Estimates, from a fitted model

Columns: ML-estimated band-gap energy [eV]; ML-estimated formation enthalpy [eV/at.]
Ge<sub>2</sub>Sb<sub>2</sub>S<sub>2</sub>Se<sub>3</sub> 1.19 -0.31
RbIn(SiSe<sub>3</sub>)<sub>2</sub> 2.35 -0.80
Sc<sub>2</sub>Se<sub>4</sub>O<sub>11</sub> 4.98 -1.82
nickel(III) oxide 0.90 -1.02
MgSi<sub>0.7</sub>Ge<sub>0.3</sub>P<sub>2</sub> 2.08 -0.50
Cu<sub>2</sub>GaAlS<sub>4</sub> 2.90 -0.88
CsPbI<sub>1.14</sub>Br<sub>1.86</sub> 2.22 -1.29
Na<sub>4</sub>Mg<sub>0.6</sub>Mn<sub>0.4</sub>Si<sub>2</sub>Se<sub>6</sub> 2.42 -1.09
Li<sub>3</sub>Fe<sub>7</sub>O<sub>12</sub> 1.83 -1.84
Zr<sub>0.95</sub>Ti<sub>0.05</sub>O<sub>2</sub> 4.66 -3.76
HgCo<sub>2</sub>Se<sub>4</sub> 0.52 -0.35
CaHfO<sub>0.57</sub>Se<sub>2.43</sub> 1.77 -2.14
Tl<sub>0.792</sub>Rb<sub>0.088</sub>Ga<sub>0.815</sub>Ge<sub>0.17</sub>Se<sub>2</sub> 2.00 -0.63
Cs(BiS<sub>2</sub>)<sub>2</sub> 1.28 -0.60
SrBaAl<sub>2</sub>Si<sub>2</sub>N<sub>6</sub> 4.25 -1.48
AgAlSiTe4 (I-4) 1.75 -0.33